Estimates, from a fitted model

Columns: ML-estimated c-axis lattice constant [Å]; ML-estimated H_V [GPa]; ML-estimated thermal conductivity [W/(m K)]; ML-estimated Debye temperature [K]; ML-estimated enthalpy of formation [eV/at.]
CsRbPtC₂ (P3̄m1, no. 164), 5.36 2.5 1.97 180 -0.14
YIn₃RhF₂ (P4/mmm, no. 123), 7.78 4.2 17.3 263 -1.73
Zn₂SiSnAs₄ (I4̄, no. 82), 11.24 6.0 4.37 314 -0.26
Rb₂Ti₃C₁₂O₁₈ (P6/mmm, no. 191), 8.21 3.9 2.81 362 -1.57
La₃FeWO₉ (P6₃, no. 173), 9.70 6.8 2.00 383 -3.07
EuH₃S₀.₀₉O₂.₉₁ (P6₃/m, no. 176), 4.321 3.8 3.20 373 -1.95
SrSnSe₃ (P6₃/mmc, no. 194), 12.29 1.6 0.67 198 -1.17
CuGe(OH)₆ (P4₂/n, no. 86), 6.63 3.4 2.74 472 -1.21